ML estimates for materials that may not exist.

Within ML-r2SCAN+rVV10, P63/mmc Sr(0001) on Cmcm BaPd(010) (remark: this method failed a lab check) is found to have a W_sep of 0.71 J/m2.

Within ML-r2SCAN+rVV10, NiS(02-21) on top of trigonal La2O3(0001) (remark: this method failed a lab check) is found to have a W_sep of 0.91 J/m2.

InP(110) on top of PaN(100) was studied in ML-r2SCAN+rVV10 (remark: this method failed a lab check), where its W_sep equals 1.62 J/m2.

Within ML-r2SCAN+rVV10, Imma BaPbO3(110) on R-3c InF3(0001) (remark: this method failed a lab check) is found to have a W_sep of 1.50 J/m2.

Within ML-r2SCAN+rVV10, TaRu(110) on top of ZnTe(110) (remark: this method failed a lab check) is found to have a W_sep of 1.97 J/m2.

Tb(0001) on top of HfTe2(0001) was studied in ML-r2SCAN+rVV10 (remark: this method failed a lab check), where its W_sep equals 1.66 J/m2.

Within ML-r2SCAN+rVV10, KCl(110) on top of B(10-11) (remark: this method failed a lab check) is found to have a W_sep of 0.83 J/m2.

Within ML-r2SCAN+rVV10, Fm-3m Al(111) on P42/nmc Zn3P2(100), fit 2 (remark: this method failed a lab check) is found to have a W_sep of 1.18 J/m2.

K3Sb(10-10) on top of HfS2(0001) was studied in ML-r2SCAN+rVV10 (remark: this method failed a lab check), where its W_sep equals 0.52 J/m2.

Within ML-r2SCAN+rVV10, Nb3Pt(111) on top of NiSi(001) (remark: this method failed a lab check) is found to have a W_sep of 4.50 J/m2.

SrZnO2(100) on top of Er(0001) was studied in ML-r2SCAN+rVV10 (remark: this method failed a lab check), where its W_sep equals 2.74 J/m2.

SrRuO3(100) on top of CaMg2Bi2(0001) was studied in ML-r2SCAN+rVV10 (remark: this method failed a lab check), where its W_sep equals 1.71 J/m2.

Within ML-r2SCAN+rVV10, TlAlF4(001) on top of Ir5B4(001) (P41212) (remark: this method failed a lab check) is found to have a W_sep of 0.61 J/m2.

Within ML-r2SCAN+rVV10, I4/mmm VNi3(001) on Pm-3m Sr3SnO(100) (remark: this method failed a lab check) is found to have a W_sep of 2.21 J/m2.

Within ML-r2SCAN+rVV10, Ta3S2(010) on top of Ti2AlN(10-10) (remark: this method failed a lab check) is found to have a W_sep of 0.86 J/m2.

Within ML-r2SCAN+rVV10, Bi4Se3(0001) on top of NiO(100) (remark: this method failed a lab check) is found to have a W_sep of 0.56 J/m2.